Formula	Symmetry	Method	Fraction of incident sunlight absorbed by an opaque specimen [%]
Au2LaGe	P63/mmc, #194	ML-r2SCAN	44.1
Y2Au3Pd	Pmm2	ML-r2SCAN	38.8
SnAlCa2	Cmcm, #63	ML-r2SCAN	52.3
Mn3TeS8	R-3m, #166	ML-r2SCAN+rVV10	61.7
Au5As	Cm, #8	ML-r2SCAN	31.0
AuIr3La2Si4	P-4m2, #115	ML-r2SCAN	41.6
YSc3In8	P3m1	ML-r2SCAN	40.6
Al3Pd2Y	P6/mmm, #191	ML-r2SCAN	39.7
AlIrRh4	P6/mmm, #191	ML-r2SCAN	25.6
Y8AsP3Te3	R-3m, #166	ML-r2SCAN	62.7
Mg3La3Ge7	Amm2, #38	ML-r2SCAN	45.4
Pb3La5P	P63/mcm, #193	ML-r2SCAN	52.3
ZnScMg	P4/nmm, #129	ML-r2SCAN	37.5
Ba9Y6Mg5Zn6GePd9	C2/m, #12	ML-r2SCAN	42.2
Hf2Ir4SiSn3	P-4m2	ML-r2SCAN	50.2
Ag3Ba4Te	Pm, #6	ML-r2SCAN	55.4